# Output of a DFT surrogate for known or invented materials

Calculations on Sn₃Cu₂Pd₇ [Fmmm] with ML-r2SCAN yield an ε″ (interband, 0.5 eV) of 67.
Calculations on Bi₃BaK₂O₉ [P3̄m1] with ML-r²SCAN+rVV10 yield an ε″ (interband, 0.5 eV) of 4.26.
With ML-r2SCAN, we obtain for PtZrTi₂ [Cmcm] an ε″ (interband, 0.5 eV) of 63.
With ML-r2SCAN, we obtain for Ca₃Th₂Co₂Ge₃Ru₃ [P4/mmm] an ε″ (interband, 0.5 eV) of 30.5.
Calculations on CuNd₃O [Pnma] with ML-r2SCAN yield an ε″ (interband, 0.5 eV) of 61.
Calculations on CaBaCu4Si2 [P-6m2] with ML-r2SCAN yield an ε″ (interband, 0.5 eV) of 25.9.
With ML-r2SCAN, we obtain for Mg₂Sc₅Ag₁₂GeRh₂ [C2] an ε″ (interband, 0.5 eV) of 97.
Calculations on W₃N₅ [P4/nmm] with ML-r2SCAN yield an ε″ (interband, 0.5 eV) of 12.5.
Calculations on Rh₂CoTe₄ [C2/m] with ML-r2SCAN yield an ε″ (interband, 0.5 eV) of 34.1.
Calculations on Al₁₉ZnZr₅ [I4mm] with ML-r2SCAN yield an ε″ (interband, 0.5 eV) of 61.
Calculations on Zn₃In₃Y₂ [Pmmm] with ML-r2SCAN yield an ε″ (interband, 0.5 eV) of 36.7.
Calculations on Pd₁₅Ga₁₂In₂Sc₄ [C2/m] with ML-r2SCAN yield an ε″ (interband, 0.5 eV) of 94.
Calculations on Cu₂Ni₅Fe₅ [Pm] with ML-r2SCAN yield an ε″ (interband, 0.5 eV) of 49.
With ML-r2SCAN, we obtain for La₁₄Zn₅Ga₃Sb₃Ru₃ [Amm2] an ε″ (interband, 0.5 eV) of 61.
Calculations on Al₅CuY₆ [Cmmm] with ML-r2SCAN yield an ε″ (interband, 0.5 eV) of 12.5.
With ML-r2SCAN, we obtain for MoSc₂As [P6₃/mmc] an ε″ (interband, 0.5 eV) of 24.1.
Calculations on Ir3Ca4 [C2/m] with ML-r2SCAN yield an ε″ (interband, 0.5 eV) of 21.6.
With ML-r2SCAN, we obtain for Zn₁₆Ca₆N [Im3̄m] an ε″ (interband, 0.5 eV) of 101.
With ML-r2SCAN, we obtain for ZnNb₄C₂S [P6̄m2] an ε″ (interband, 0.5 eV) of 58.
Calculations on Ir₄In₁₄ScMg [Cm] with ML-r2SCAN yield an ε″ (interband, 0.5 eV) of 79.
Calculations on In₃Ni₂Y [Immm] with ML-r2SCAN yield an ε″ (interband, 0.5 eV) of 65.
Calculations on ZrMgSb [I4/mmm] with ML-r2SCAN yield an ε″ (interband, 0.5 eV) of 18.1.
Calculations on LaZn₂SiNi₈Sb [C2/m] with ML-r2SCAN yield an ε″ (interband, 0.5 eV) of 87.
With ML-r2SCAN, we obtain for Al₂YBa₂Si₂ [Immm] an ε″ (interband, 0.5 eV) of 14.0.
With ML-r2SCAN, we obtain for Ba₆Ag₄Ge₂Ir₁₄Rh₃ [Cm] an ε″ (interband, 0.5 eV) of 53.
With ML-r2SCAN, we obtain for RhZr₁₂Cu₃ [P4/mmm] an ε″ (interband, 0.5 eV) of 103.
Calculations on Cu₄CaAs₂ [R3̄m] with ML-r2SCAN yield an ε″ (interband, 0.5 eV) of 7.2.
With ML-r2SCAN, we obtain for In₂Ga₃La [P6/mmm] an ε″ (interband, 0.5 eV) of 102.
Calculations on CoPSn3 [C2/m] with ML-r2SCAN yield an ε″ (interband, 0.5 eV) of 32.8.
Calculations on NbIn [F-43m] with ML-r²SCAN+rVV10 yield an ε″ (interband, 0.5 eV) of 49.
Calculations on Al₃Pt₂La [P6/mmm] with ML-r2SCAN yield an ε″ (interband, 0.5 eV) of 52.
Calculations on SrSn2As2 [R-3m] with ML-r²SCAN+rVV10 yield an ε″ (interband, 0.5 eV) of 4.05.